Machine-learning estimates for materials that may not exist (not simulated directly):

* (112)-oriented Rh2Pd4GaGe3 surface (space group P-4m2, no. 115): ML-RPBE ΔE_H (RPBE) -0.28 eV